# A fitted model's guesses for real and hypothetical materials (not simulated directly)

a film of Ni2Si(001) [Pnma] on CdO(100) [Fm-3m] was studied in ML-r²SCAN+rVV10 (remark: this method failed a lab check), where its interfacial work of separation equals 2.15 J/m².

P63/mmc WB2(10-12) on Fm-3m ScB12(111) was studied in ML-r²SCAN+rVV10 (remark: this method failed a lab check), where its interfacial work of separation equals 4.45 J/m².

R-3m Pt2Te3(0001) on Pnma Sr3GeO(010) was studied in ML-r²SCAN+rVV10 (remark: this method failed a lab check), where its interfacial work of separation equals 0.79 J/m².

Within ML-r²SCAN+rVV10, a film of PbTiO3(100) [P4mm] on ZrTe(10-11) [P-6m2], fit 2 (remark: this method failed a lab check) is found to have an interfacial work of separation of 2.33 J/m².

a film of CoPt(001) [P4/mmm] on Ti5Si3(10-10) [P63/mcm] was studied in ML-r²SCAN+rVV10 (remark: this method failed a lab check), where its interfacial work of separation equals 5.37 J/m².

Within ML-r²SCAN+rVV10, a film of ZnGa2O4(110) [Fd-3m] on Sb2S3(100) [Pnma] (remark: this method failed a lab check) is found to have an interfacial work of separation of 0.64 J/m².

a film of Pt(100) [Fm-3m] on Ir3Si(001) [I4/mcm], fit 2 was studied in ML-r²SCAN+rVV10 (remark: this method failed a lab check), where its interfacial work of separation equals 5.48 J/m².

a film of SrNbO3(010) [Pnma] on TaNi2(110) [I4/mmm] was studied in ML-r²SCAN+rVV10 (remark: this method failed a lab check), where its interfacial work of separation equals 2.86 J/m².

Within ML-r²SCAN+rVV10, a film of NbAs2(20-1) [C2/m] on Ca2Nb2O7(110) [Fd-3m] (remark: this method failed a lab check) is found to have an interfacial work of separation of 0.58 J/m².

a film of W2C(010) [Pbcn] on Pb3O4(100) [Pbam] was studied in ML-r²SCAN+rVV10 (remark: this method failed a lab check), where its interfacial work of separation equals 3.37 J/m².

Within ML-r²SCAN+rVV10, a film of Nb2AlC(0001) [P63/mmc] on MgF2(101) [P42/mnm] (remark: this method failed a lab check) is found to have an interfacial work of separation of 1.15 J/m².

a film of CsAgO(100) [I4/m] on Ba3MgNb2O9(01-11) [P-3m1] was studied in ML-r²SCAN+rVV10 (remark: this method failed a lab check), where its interfacial work of separation equals 1.23 J/m².

Within ML-r²SCAN+rVV10, a film of TiO(001) [C2/m] on CaO(100) [Fm-3m] (remark: this method failed a lab check) is found to have an interfacial work of separation of 1.16 J/m².

a film of Gd2BiO2(001) [I4/mmm] on LaAsTe(001) [Pnma] was studied in ML-r²SCAN+rVV10 (remark: this method failed a lab check), where its interfacial work of separation equals 1.78 J/m².

a film of VN(100) [Fm-3m] on TeO3(11-20) [R-3c] was studied in ML-r²SCAN+rVV10 (remark: this method failed a lab check), where its interfacial work of separation equals 3.11 J/m².

Within ML-r²SCAN+rVV10, Pm-3m ScRh3(110) on P63/mmc LiO(0001) (remark: this method failed a lab check) is found to have an interfacial work of separation of 4.71 J/m².

a film of SrO(100) [Fm-3m] on NaErS2(10-14) [R-3m] was studied in ML-r²SCAN+rVV10 (remark: this method failed a lab check), where its interfacial work of separation equals 0.85 J/m².

a film of TaNi3(010) [Pmmn] on Zn2SnO4(010) [Imma] [spinel (110)], fit 3 was studied in ML-r²SCAN+rVV10 (remark: this method failed a lab check), where its interfacial work of separation equals 3.47 J/m².

Within ML-r²SCAN+rVV10, a film of Y2GeO5(10-1) [C2/c] on 6H SiC(10-10) (remark: this method failed a lab check) is found to have an interfacial work of separation of 2.22 J/m².

Within ML-r²SCAN+rVV10, Pm-3m LaSn3(110) on P63/mmc Tl(0001), fit 3 (remark: this method failed a lab check) is found to have an interfacial work of separation of 1.08 J/m².

a film of PdCoO2(0001) [R-3m] on MgBe2N2(0001) [P-3m1] was studied in ML-r²SCAN+rVV10 (remark: this method failed a lab check), where its interfacial work of separation equals 2.42 J/m².

a film of Ir3Si(001) [I4/mcm] on Bi2O3(11-1) [P21/c] was studied in ML-r²SCAN+rVV10 (remark: this method failed a lab check), where its interfacial work of separation equals 1.59 J/m².

Fm-3m Ba2MgWO6(100) on C2/m Ga2O3(100) was studied in ML-r²SCAN+rVV10 (remark: this method failed a lab check), where its interfacial work of separation equals 1.96 J/m².

Within ML-r²SCAN+rVV10, a film of YSi2(11-20) [P6/mmm] on NiSb(10-10) [P63/mmc] (remark: this method failed a lab check) is found to have an interfacial work of separation of 1.28 J/m².

Within ML-r²SCAN+rVV10, a film of TiSi(110) [Pnma] on Ag2BaSnS4(001) [I222] (remark: this method failed a lab check) is found to have an interfacial work of separation of 1.29 J/m².

a film of ZnCO3(10-14) [R-3c] on GeSe(100) [Pnma] was studied in ML-r²SCAN+rVV10 (remark: this method failed a lab check), where its interfacial work of separation equals 0.33 J/m².

Within ML-r²SCAN+rVV10, a film of NbAs(001) [I41md] on CdP2(100) [Pna21] (remark: this method failed a lab check) is found to have an interfacial work of separation of 2.41 J/m².

Pm-3m ScPt3(100) on R3m GeTe(11-20) was studied in ML-r²SCAN+rVV10 (remark: this method failed a lab check), where its interfacial work of separation equals 2.54 J/m².

Within ML-r²SCAN+rVV10, a film of ZrC(100) [Fm-3m] on SnS(100) [Pnma] (remark: this method failed a lab check) is found to have an interfacial work of separation of 0.78 J/m².

a film of HoAs(100) [Fm-3m] on PbF2(111) [Fm-3m], fit 2 was studied in ML-r²SCAN+rVV10 (remark: this method failed a lab check), where its interfacial work of separation equals 1.04 J/m².

a film of TiGe2(111) [Fddd] on Ti3Se4(10-10) [P63/m] was studied in ML-r²SCAN+rVV10 (remark: this method failed a lab check), where its interfacial work of separation equals 1.37 J/m².

a film of TaIr3(111) [Pm-3m] on ZrN(100) [Fm-3m] was studied in ML-r²SCAN+rVV10 (remark: this method failed a lab check), where its interfacial work of separation equals 3.31 J/m².